Output of a DFT surrogate for real and hypothetical materials:

- Sn in Ti at 650 K: ML-r2SCAN GB segregation free energy -0.23 eV